formula, symmetry, system, functional, formation energy of a pair of neighbouring anti-site defects [eV]
La2Mn2O3Se2, I4/mmm, "paired La-on-Mn and Mn-on-La antisites, charge: 0", ML-r2SCAN, 3.03
Mg2CdZnS4, I-42m, "Cd and Mg on each other's sites, charge: 0", ML-r2SCAN, -0.05